| crystal | symmetry | method | total (electronic + ionic) dielectric constant |
|---|---|---|---|
| actinium aluminum nitride AcAl2N3 | Cc, #9 | ML-DFT (r2SCAN) | 19.6 |
| K2TlF5 | Immm | ML-DFT (r2SCAN) | 7.0 |
| H4Si3O4 | I-42d, #122 | ML-DFT (r2SCAN) | 3.62 |
| strontium magnesium tin oxide Sr2MgSnO4 | Cmcm, #63 | ML-r2SCAN+rVV10 | 13.5 |
| sodium uranium iodide Na2UI6 | R-3, #148 | ML-r2SCAN+rVV10 and HSE06 | 6.52 |
| rubidium gold silicide Rb2AuSi | Cmcm, #63 | ML-r2SCAN and r2SCAN+rVV10 | 11.5 |
| indium gallium sulfide InGaS3 | Cmc21, #36 | ML-r2SCAN and r2SCAN+rVV10 | 10.4 |
| CaAl2C2 | P-3m1 | ML-DFT (r2SCAN) | 17.4 |
| Ca4In2Te2Se5 | P4/mbm, #127 | ML-HSEsol | 15.8 |
| MgTaVO6 | P42nm | ML-DFT (r2SCAN) | 84 |
| Rb2SnO3 (rubidium stannate) | Cmcm, #63 | ML-DFT (r2SCAN) | 9.8 |
| cesium potassium manganese chloride CsKMn2Cl6 | C2/c, #15 | ML-r2SCAN+U+rVV10 and HSE06 | 5.69 |
| Y6VPO8 | P32, #145 | ML-DFT (r2SCAN) | 19.0 |
| calcium yttrium copper telluride CaYCuTe3 | Cmcm, #63 | ML-DFT (r2SCAN) | 18.0 |
| strontium zinc hafnium oxide Sr3ZnHf4O12 | Pm, #6 | ML-PBE0 | 32.4 |
| YAsO4 | I41/amd | ML-DFT (r2SCAN) | 9.3 |
| magnesium cadmium sulfide Mg5CdS6 | P31m, #157 | ML-r2SCAN and r2SCAN+rVV10 | 6.7 |
| cubic zirconium oxysulfide | - | ML-DFT (r2SCAN) | 17.3 |
| MgTa2O6 (magnesium tantalate) | P62, #171 | ML-DFT (r2SCAN) | 33.2 |
| iron hafnium niobium oxide FeHf2NbO8 | Amm2, #38 | ML-r2SCAN+U, with PBEsol+U's ε∞ | 47.6 |
| Ag14H10C8S7O32 | P1 | ML-r2SCAN and r2SCAN+rVV10 | 7.3 |
| barium lanthanum rhodium oxide Ba3LaRhO6 | R-3c, #167 | ML-DFT (r2SCAN) | 16.7 |
| barium hafnium sulfide Ba5Hf4S13 | I4/mmm, #139 | ML-r2SCAN and r2SCAN+rVV10 | 52.3 |
| francium potassium silver antimonide Fr2K7Ag9Sb6 | P-43m, #215 | ML-r2SCAN and r2SCAN+rVV10 | 13.2 |
| K2LiPO4 | Pnma | ML-DFT (r2SCAN) | 7.1 |
| NiS (nickel monosulfide) | P63/mmc, #194 | ML-PBEsol+U | 18.9 |
| MgFe2Ni3Bi6O16 | P222, #16 | ML-r2SCAN+U | 32.4 |
| Cs3Np2USe3S3 | P-1, #2 | ML-r2SCAN and r2SCAN+rVV10 | 13.5 |
| BaEr4Si5O17 | P21/m, #11 | ML-DFT (r2SCAN) | 9.7 |
| Li4Bi2WO10 | Pc | ML-r2SCAN+U | 20.9 |
| TlSbSe3 | R-3, #148 | ML-r2SCAN and r2SCAN+rVV10 | 27.9 |
| CsSbClF3 | I-42m, #121 | ML-DFT (r2SCAN) | 12.6 |